Properties predicted by machine learning:

Calculations on Ca₂AlTaO₆ [#99] with ML-DFT (r2SCAN) yield an in-plane electron effective mass m*ab of 0.58 m0.
With ML-r2SCAN+rVV10, we obtain for Hg₃TiO₂F₆ [#166] an in-plane electron effective mass m*ab of 0.49 m0.
Calculations on In₈Hg₃GeCl₁₈F₆ [#166] with ML-DFT (r2SCAN) yield an in-plane electron effective mass m*ab of 0.85 m0.
With ML-r2SCAN+rVV10, we obtain for Fr₂KCa₂Br₇ [#139] an in-plane electron effective mass m*ab of 0.35 m0.
Calculations on Tl₂BeTeS [#156] with ML-r2SCAN+rVV10 yield an in-plane electron effective mass m*ab of 0.38 m0.
With ML-r2SCAN+U, we obtain for Mn₆BeZnO₁₄ [#148] an in-plane electron effective mass m*ab of 1.92 m0.
With ML-r2SCAN+rVV10, we obtain for K₂LiVSe₄ [#121] an in-plane electron effective mass m*ab of 1.57 m0.
With ML-DFT (r2SCAN), we obtain for Sr₂GeSeF₁₂ [#160] an in-plane electron effective mass m*ab of 3.3 m0.